orthorhombic B5Nb3S15 in Pnc2 | ML-hybrid DFT (HSE06) | predicted least direct gap with spin-orbit coupling 1.43 eV